Estimated by a model fitted to DFT

surrogate HSE predicts that interstitial oxygen neighboring interstitial oxygen in elemental silicon has an association energy for neutral pair from neutral constituents (isolated defects minus complex) of 0.64 eV.
estimated HSE gives interstitial chlorine neighboring lanthanum on the aluminum site in alpha-aluminum(III) oxide in R-3c an association energy for neutral pair from neutral constituents (isolated defects minus complex) of 0.6 eV.
estimated HSE predicts that interstitial iron neighboring antimony on the tin site in rutile tin(IV) oxide has an association energy for Sb_Sn• + Feᵢ• → (Sb_Sn-Feᵢ)•• (isolated defects minus complex) of -0.43 eV.
estimated HSE gives interstitial nitrogen neighboring interstitial copper in cubic scandium sesquioxide an association energy for Cuᵢ• + Nᵢ′′ → (Cuᵢ-Nᵢ)′ (isolated defects minus complex) of 1.27 eV.
ML-predicted HSE gives interstitial nickel neighboring interstitial nickel in beta-gallium sesquioxide in C2/m an association energy for Niᵢ× + Niᵢ• → (Niᵢ-Niᵢ)• (isolated defects minus complex) of 0.27 eV.
estimated HSE predicts that interstitial iron neighboring lanthanum on the indium site in bixbyite diindium trioxide has an association energy for La_In× + Feᵢ•• → (La_In-Feᵢ)•• (isolated defects minus complex) of 0.21 eV.
surrogate HSE gives interstitial oxygen neighboring interstitial cobalt in germanium an association energy for Coᵢ• + Oᵢ× → (Coᵢ-Oᵢ)• (isolated defects minus complex) of 0.35 eV.
surrogate HSE gives interstitial lithium neighboring tantalum on the hafnium site in baddeleyite-type hafnium(IV) oxide an association energy for Ta_Hf′ + Liᵢ× → (Ta_Hf-Liᵢ)′ (isolated defects minus complex) of 0.42 eV.
ML-estimated HSE predicts that carbon on the aluminum site neighboring an aluminum-on-lanthanum antisite defect in rhombohedral lanthanum aluminium oxide in R-3c has an association energy for Al_La× + C_Al′ → (Al_La-C_Al)′ (isolated defects minus complex) of 0.92 eV.
estimated HSE gives lutetium on the silicon site neighboring boron on the silicon site in beta-trisilicon tetranitride an association energy for neutral pair from neutral constituents (isolated defects minus complex) of 1.27 eV.
ML-HSE gives Al on Ga's site next to interstitial vanadium (V, which isn't a vacancy) in InGaZnO4 in P2/m (an ordered alloy) an association energy for neutral pair from neutral constituents (isolated defects minus complex) of 0.1 eV.
ML-predicted HSE predicts that interstitial chlorine neighboring lithium on the aluminum site in aluminium nitride has an association energy for Li_Al′ + Clᵢ• → (Li_Al-Clᵢ)× (isolated defects minus complex) of 2.13 eV.
ML-predicted HSE predicts that tin on the germanium site neighboring nitrogen on the silicon site in zinc blende SiGe (ordered alloy) has an association energy for neutral pair from neutral constituents (isolated defects minus complex) of 0.45 eV.
estimated HSE predicts that interstitial oxygen neighboring interstitial chromium in carbon in Fd-3m has an association energy for Crᵢ•• + Oᵢ× → (Crᵢ-Oᵢ)•• (isolated defects minus complex) of 1.93 eV.
ML-predicted HSE predicts that lithium on the silicon site neighboring chlorine on the carbon site in 4H-carborundum has an association energy for neutral pair from neutral constituents (isolated defects minus complex) of 7.6 eV.
ML-HSE gives interstitial oxygen neighboring magnesium on the zinc site in zinc telluride an association energy for Fermi level at the conduction band minimum (isolated defects minus complex) of 0.28 eV.
ML-HSE gives magnesium on the tungsten site neighboring fluorine on the selenium site in 2H-tungsten(IV) selenide an association energy for F_Se• + Mg_W× → (F_Se-Mg_W)• (isolated defects minus complex) of 1.56 eV.
ML-HSE gives indium on the gallium site neighboring chlorine on the phosphorus site in gallium monophosphide an association energy for Fermi level at the valence band maximum (isolated defects minus complex) of 0.18 eV.
surrogate HSE gives an oxygen interstitial neighboring interstitial manganese in hafnium zirconate in Pc (ordered alloy) an association energy for Mnᵢ•• + Oᵢ× → (Mnᵢ-Oᵢ)•• (isolated defects minus complex) of 1.21 eV.
estimated HSE gives phosphorus on the arsenic site neighboring chlorine on the arsenic site in cubic boron monoarsenide an association energy for Cl_As× + P_As× → (Cl_As-P_As)× (isolated defects minus complex) of 0.28 eV.
ML-predicted HSE predicts that an oxygen vacancy neighboring iron on the germanium site in tetragonal germanium(IV) oxide has an association energy for Fe_Ge× + V_O•• → (Fe_Ge-V_O)•• (isolated defects minus complex) of 0.52 eV.
ML-estimated HSE gives interstitial carbon neighboring magnesium on the gallium site in gallium mononitride an association energy for Mg_Ga′ + Cᵢ• → (Mg_Ga-Cᵢ)× (isolated defects minus complex) of 0.99 eV.
ML-predicted HSE gives hafnium on the silicon site neighboring silver on the silicon site in α-quartz silicon(IV) oxide an association energy for neutral pair from neutral constituents (isolated defects minus complex) of 0.78 eV.
surrogate HSE gives interstitial cobalt neighboring germanium on the aluminum site in aluminium arsenide an association energy for neutral pair from neutral constituents (isolated defects minus complex) of 0.23 eV.